Estimates, from a fitted model

Columns: ML-estimated bulk modulus K [GPa]; ML-estimated highest optical phonon frequency [meV]; ML-estimated Debye temperature θ_D [kelvins]; ML-estimated melting temperature T_m [K]; ML-estimated total thermal conductivity [W m⁻¹ K⁻¹]
As4CoV2, 129, 42, 375, 1373, 3.15
LaNi6, 137, 36, 364, 1595, 30.3
CuK2S6Se2, 16.9, 57, 197, 604, 0.98
NbOGe, 162, 63, 444, 1729, 11.8
Pr2W, 55, 21, 162, 1333, 5.7
Au3Sn, 116, 17, 144, 885, 40.6
Mg7Pt2V, 73, 41, 290, 1202, 11.8
Yb0.01Sb0.99S2, 28.4, 52, 217, 822, 1.75
RhRu4, 300, 31, 507, 2304, 85
dinickel nitride (Ni2N), 203, 76, 411, 1263, 23.6
KO6Si2Ti, 91, 130, 570, 1651, 3.13
Eu2Pt2O7 (space group Fd-3m), 198, 81, 368, 1871, 6.3
Nb0.4Ta0.6, 185, 25, 254, 2926, 49.5
Ir3Se4, 118, 32, 244, 1499, 4.73
Sm2SnZn5, 71, 25, 296, 1340, 15.1
Na2MgW2H8O12, 37.2, 310, 343, 729, 1.60